# Approximate values from a learned model (not first-principles results)

When Al6TeO12 (R-3) (temperature: 300) is calculated with ML-DFT-r2SCAN, the mean lattice thermal conductivity with one isotope of each element at 300 K by the Boltzmann equation in r2SCAN is 18.4 W/(m K).

When Zn$_{2}$InNO$_{2}$ (Imm2) (temperature: 300) is calculated with ML-r2SCAN+rVV10, the mean lattice thermal conductivity with one isotope of each element at 300 K by the Boltzmann equation in r2SCAN is 30.9 W/(m K).

We ran ML-DFT-r2SCAN on Ba3W2O9 (R-3c) (temperature: 300) and found that its mean lattice thermal conductivity with one isotope of each element at 300 K by the Boltzmann equation in r2SCAN is 1.38 W/(m K).

We ran ML-r2SCAN+U on MgFeF6 (R-3) (at 300 K) and found that its isotopically pure lattice thermal conductivity is 5.1 W/(m K).